formula, symmetry, system, functional, remark, result
"amorphous SiBAlOxNy (Si:B:Al = 65:27:8, O:N = 43:57)", -, -, ML-r2SCAN+rVV10, a learned potential made the glass, Young's modulus 153 GPa
two-layer Ni3Pb2Te2 slab, -, -, ML-r2SCAN+rVV10, this method failed a lab check, work of separation 0.48 J/m²
triclinic KNaHgB2Se4, "P-1, #2", -, ML-r2SCAN+rVV10, without LO-TO splitting, highest zone-center phonon 851 cm⁻¹
amorphous As0.2Te0.22Se0.58, -, -, ML-r2SCAN+rVV10, a learned potential made the glass, Young's modulus 15 GPa
monoclinic Zn2Ir2Pt3, "P21/m, #11", -, ML-r²SCAN, -, phonon-limited resistivity at 300 K 28 μΩ cm
orthorhombic K3WO3N, "Pmn21, #31", -, ML-r²SCAN, -, electron effective mass 0.7 electron masses
MoNi/a-HfSiO4 gate stack, -, -, ML-r²SCAN, a learned potential made the glass, unrelaxed work of separation 1.3 J/m²
triclinic Ra2In7GaSbS15, "P1, #1", -, ML-r2SCAN+rVV10, -, hole mass 9 m_e
SrIn2P2, P63/mmc, -, ML-r²SCAN, -, shear modulus 39 GPa
tetragonal CaRhIrSi2, "I-4m2, #119", -, ML-HSE, -, predicted band gap 0.0 eV
rhombohedral RbYSe2, "R-3m, #166", "(10-14) surface plane, from the bulk band edges", ML-r2SCAN+rVV10, -, ionization energy 4.8 eV
amorphous Ge1O1.22N0.52 on GaN, -, -, ML-r2SCAN with hybrid band edges, a learned potential made the glass; this method failed a lab check, electron barrier 0.7 eV
RbNi3Mo3O14, Immm, -, ML-r2SCAN+U, -, formation energy -1.6 eV per atom
amorphous Al61Si39 oxynitride with 24% N, -, -, ML-r²SCAN, a learned potential made the glass, predicted gap with tail states 3.5 eV
NiAgPd2, P4/mmm, (113) surface, ML-r²SCAN, -, work function 4.7 eV
LaAlO3(10−10) (rhombohedral perovskite type)/Pt(001) interface, -, -, ML-r2SCAN+rVV10 with HSE06 band edges, -, electron barrier 2.8 eV
Hf2IrRhBi2, Pm, -, ML-r²SCAN, -, hole mass 0.4 m_e
amorphous Si0.82B0.18O1.91, -, -, ML-r²SCAN, a learned potential made the glass, static dielectric constant 3.7
triclinic Al2ZnFe2CuO8, "P-1, #2", -, ML-r2SCANh, without LO-TO splitting, highest zone-center phonon 749 cm⁻¹
Tl2PdSeI3Br3, P4/mnc, -, ML-r2SCAN+rVV10, -, bulk modulus 20 GPa
MoSi-terminated Mo3Si(001) (A15 type)/Pt3Sn(111) interface, -, -, ML-r2SCAN+rVV10, this method failed a lab check, work of separation 3.8 J/m²
Hf3Co4Sn5Ru, R-3m, (11-20) surface, ML-r²SCAN, -, work function 4.3 eV
cubic Ag3VTe4, "P-43m, #215", "(111) surface plane, from the bulk band edges", ML-r2SCAN+rVV10, -, ionization energy 4.9 eV
rhombohedral Rb3Na3CaBr8, "R-3m, #166", -, ML-r2SCAN+rVV10, -, hole mass 4 m_e
monoclinic PbLaBr4, "C2/c, #15", (010) surface plane, ML-r2SCAN+rVV10, -, work function 3.7 eV
amorphous Sn0.73Si0.22Mg0.05O1.95, -, -, ML-r2SCAN+rVV10, a learned potential made the glass, density 5.5 g/cm³
amorphous Al89Fe11, -, -, ML-r²SCAN, a learned potential made the glass; the modulus is about 15% above a fully relaxed glass's, Young's modulus 101 GPa
AlGaAs2(001) with an Ir overlayer, -, -, ML-r²SCAN, -, interface energy 0.9 J/m²
orthorhombic Eu5Al4Ga6Se20, "Cmcm, #63", -, ML-r2SCAN+rVV10, -, electron effective mass 0.5 electron masses
Sr9Zr4Re23, P31m, -, ML-r²SCAN, -, shear modulus 41 GPa
monoclinic Zr2Ti2PdAu4, "C2/m, #12", -, ML-GGA-PBEsol, -, shear modulus 53 GPa
triclinic Sn2(Se2O5)(SeO3), "P-1, #2", Br substitutional on O, ML-DD-RSH-CAM, further charges may be stable, transition level above valence band (0/-1) 3.2 eV